Wherever a method is named below, the value is a machine-learned estimate of what it would give, not a calculation or measurement. Some random noise has been added.

In the estimated DFT-HSE06 description of a defect pair of a phosphorus vacancy defect and cobalt incorporated on the indium sublattice (VP–CoIn) in ZB indium phosphide, the complex binding energy (positive = bound) for neutral defects is 0.6 eV.
In this work, the pairing energy (neutral pair from neutral constituents, isolated defects minus complex) for the As_O–Fe_Zr pair in ordered Hf0.5Zr0.5O2 (#7, compositionally ordered alloy) at the estimated DFT-HSE06 level is 3.33 eV.
Estimated DFT-HSE06 defect-defect binding energy for iron occupying one Mo site with manganese on the Mo sublattice as its nearest neighbour in monolayer MoSe$_{2}$ (remark: all defects neutral): 1.16 eV.
Estimated E_bind (neutral defects, > 0 is attractive) for N on O's site next to Si on In's site in bixbyite In2O3 (Ia-3) (estimated DFT-HSE06): about 2.3 eV.
Within estimated DFT-HSE06, the binding energy E_b (energy released on pairing) for neutral pair from neutral constituents for the (B_i + Mo_Cu) complex in cuprite Cu2O comes to 2.4 eV.
Estimated DFT-HSE06 binding energy E_b for neutral defects (> 0 is attractive) for a vanadium dopant on a gallium site adjacent to a lithium interstitial defect in zinc-blende GaAs (F4̄3m, #216): about 0.8 eV.
According to estimated DFT-HSE06, the E<sub>bind</sub> for neutral pair from neutral constituents (> 0 is attractive) for a vacancy of Al next to interstitial Cu in zinc-blende AlAs (F-43m) equals about 4.0 eV.
Applied to H on O's site next to interstitial Pd in HfZrO4 (Pc, an ordered alloy), estimated DFT-HSE06 gives the binding energy for neutral pair from neutral constituents (> 0 is attractive) as 4.0 eV.
According to estimated DFT-HSE06, the binding energy (positive if they attract) (between neutral defects) for Au on Sc's site next to interstitial N in cubic Sc2O3 (Ia-3) equals 1.1 eV.
In estimated DFT-HSE06, the binding energy (positive if they attract) (between neutral defects) associated with a $\mathrm{Be_{Ca}}$-$\mathrm{C_{F}}$ pair in cubic calcium difluoride is 1.7 eV.
The estimated DFT-HSE06 data give the binding energy Eb (neutral defects, positive if bound) for the F-S pair (F_C–Sᵢ) in 3C-carborundum (F4̄3m) as about 6.52 eV.
For a system consisting of the (Nbᵢ + Cl_O) complex in cubic Sc₂O₃, the estimated DFT-HSE06 E_b for neutral defects (positive means attraction) is -0.3 eV.
For the Agᵢ–Sb_S center in tungstenite (WS₂) (P6₃/mmc), the estimated DFT-HSE06 binding energy (positive if they attract) (between neutral defects) is 0.7 eV.
The estimated DFT-HSE06 prediction for the binding energy of the complex (neutral pair from neutral constituents, positive = bound) of the (V_Mg–Co_Mg) defect complex in MgO is about 4.19 eV.
The estimated DFT-HSE06 number for the Eb (neutral pair from neutral constituents, > 0 is attractive) of a defect pair of a Nb interstitial defect and C on the O site in baddeleyite (zirconium(IV) oxide) is 5.9 eV.
With the estimated DFT-HSE06 functional, the E_b (neutral defects, positive means attraction) for Ba_In-Re_In in zinc-blende InP (#216) works out to 0.6 eV.
Applied to the (V_N + F_i) complex in h-boron nitride, estimated DFT-HSE06 gives the association energy (positive = bound) for neutral pair from neutral constituents as 5.4 eV.
